# Output of a DFT surrogate for possibly hypothetical materials (not simulated directly)

We ran ML-r²SCAN on Hf12SbTe12 [No. 38] and found that its E_form is -0.76 eV atom⁻¹. When Ba2Sc3UNiO10 [No. 166] is calculated with ML-r²SCAN+U, the E_form is -3.39 eV atom⁻¹.